These calculated values have been blurred a little, so none is exact

Compound	Case	Method	Remark	Result
monoclinic hafnium(IV) oxide	Lu–Si complex (Lu$_\text{Hf}$–Si$_\text{Hf}$)	approximate HSE06	the host may rearrange around Lu_Hf–Si_Hf(+1)	association energy for Lu$_\text{Hf}$[0] + Si$_\text{Hf}$[+] ⇌ (Lu$_\text{Hf}$-Si$_\text{Hf}$)[+] (positive if bound) 0.33 eV
α-aluminum(III) oxide	Ca–Hf complex (Ca$_\text{Al}$–Hf$_\text{Al}$)	approximate HSE06	-	(+/0) defect level above the top of the valence band 0.39 eV